Estimates, from a fitted model

# ML-estimated band gap [eV]; ML-estimated melting point [K]; ML-estimated Debye temperature [kelvin]; ML-estimated volume modulus [GPa]; ML-estimated thermal conductivity κ [W/(cm K)]
KTb2In3Ag4Se10, 1.58 1165 185 42.1 0.0049
Hg0.15Ba0.85S, 3.00 1729 215 47.1 0.011
Cu0.86In5Ag0.14S8, 1.36 1301 257 67 0.027
Nd2GeTe5, 0.45 1405 195 46.5 0.0078
Al0.85Ga0.15As0.8Sb0.2, 1.75 1536 352 70 0.11
Mg2.94Mn0.06Si2H4O9, 6.32 1243 590 69 0.057
RbCu3V2S5, 1.04 1331 257 44.8 0.012
cubic Ba0.6Ge0.4Se [Fm-3m, no. 225], 1.80 1301 196 34.4 0.0075
InSb0.75P0.25, 0.27 880 218 52 0.047
LaZn2.3Cd0.7P3, 0.51 1439 319 69 0.023
HoScSe0.24S2.76, 2.01 1728 311 80 0.015
Sr3Sn0.5Sb2.5S8, 1.66 1067 236 35.8 0.0069
orthorhombic Cl3OTa [Pnma, no. 62], 3.80 603 177 19.2 0.011
Zn0.96Mn0.04F2, 7.60 1190 413 105 0.059
Li6BeZn4Te6Se2, 2.61 1172 231 37.3 0.015
RbLaGeS4, 3.44 1292 210 24.0 0.011